At the ML-r²SCAN level, FePTe (space group P21/c, monoclinic) (temperature: 300 K) shows a lattice thermal conductivity of 20.7 W/(m K).

At the ML-r²SCAN level, Ca2CuPd (space group P4/mmm, tetragonal) shows a reflectance (dip in reflectance) of 47.6 %.

At the ML-HSE06 with spin–orbit coupling level, ZnO/In0.125Al0.4375Ga0.4375N on Al0.875Ga0.125N(10−10) shows an estimated first layer's gap of 2.45 eV.

According to ML-r²SCAN, VMnNiPt (space group Pmmm, orthorhombic) has a unscreened plasma energy of free electrons of 4.17 eV.

According to ML-r2SCAN+rVV10, La4Ti4AsS2N2 (space group P2/m, monoclinic) has a reflectance (550 nm) of 43.8 %.

According to ML-r²SCAN, Sr21Ge29Ir28Ru (space group Pmmm) has an interband ε2 (3 eV) of 10.6.

At the ML-r²SCAN level, LiPr3O4Br2 (space group Amm2, orthorhombic) shows a distance to the next valence band of 0.030 eV.

At the ML-r²SCAN level, ordered Ta0.5Nb0.5PtSn (space group Pm, monoclinic) shows an estimated least direct gap of 1.16 eV.